A fitted model's guesses (not first-principles results).

When SiNbO4 (No. 65) is calculated with ML-r²SCAN+rVV10, the B_0 is 280 GPa.